the zirconium niobium beryllium oxide ZrNb2BeO8's ML-estimated dielectric constant is 22.6.